Surrogate-model predictions for materials that may not exist:

ML-HSE06 with spin–orbit coupling run on In0.4375Al0.375Ga0.1875P/In0.4375Al0.375Ga0.1875As heterostructure grown on GaAs(001) (remark: this method failed a lab check) finished: Ev(In0.4375Al0.375Ga0.1875P) - Ev(In0.4375Al0.375Ga0.1875As) = -0.64 eV
ML-HSE06 with spin–orbit coupling run on ZnxCd1−xSe (x = 0.4375)/In0.5Ga0.5As0.5Sb0.5 heterostructure grown on InSb(001) (remark: this method failed a lab check) finished: Ev(Zn0.4375Cd0.5625Se) - Ev(In0.5Ga0.5As0.5Sb0.5) = -0.88 eV
ML-HSE06 with spin–orbit coupling run on In0.1875Al0.8125As0.0625P0.9375/InxAl1−xP (x = 0.5) heterostructure grown on GaAs(001) (remark: this method failed a lab check) finished: Ev(In0.1875Al0.8125As0.0625P0.9375) - Ev(In0.5Al0.5P) = -0.04 eV
ML-HSE06 with spin–orbit coupling run on In0.8125Ga0.1875As0.3125P0.6875/In0.25Ga0.75As on InP(001) (remark: this method failed a lab check) finished: Ev(In0.8125Ga0.1875As0.3125P0.6875) - Ev(In0.25Ga0.75As) = -0.35 eV